formula & space group & system & functional & remark & result \\
\hline
CoSi$_{2}$(110) on a LaCuOSe(101) substrate & - & - & ML-r2SCAN+rVV10 & this method failed a lab check & interfacial work of separation 1.3 J/m2 \\
La4GdO7 & Cm & (010) surface & ML-r²SCAN & - & surface energy per unit area 1.0 J/m2 \\
BiTi$_{63}$ & Fmm2 & - & ML-r²SCAN & - & estimated bandgap 0.0 eV \\
Cmc21 Ca3Ti2O7(110) on Pna21 MgSiN2(010) & - & - & ML-r2SCAN+rVV10 & this method failed a lab check & interfacial work of separation 2.2 J/m2 \\